Surrogate-model predictions

| Compound | System | Theory | Result |
|---|---|---|---|
| monoclinic hafnium dioxide | O-site N neighboring O-site N (N(O)–N(O)) | ML-HSE06 | pairing energy (positive = bound) for N(O)^× + N(O)^•• -> (N(O)–N(O))^•• 3.17 eV |
| cubic boron monoarsenide | As-site S neighboring H at an interstitial site (S(As)–H(i)) | ML-estimated HSE06 | pairing energy (positive = bound) for E_F at the VBM -0.05 eV |